{"formula": "amorphous SiBON (30.9 at.% Si, 8.2 at.% B, 34.1 at.% O and 26.8 at.% N)", "xc": "ML-r2SCAN+rVV10", "remark": "a learned potential made the glass", "mass density [g/cm³]": 2.5}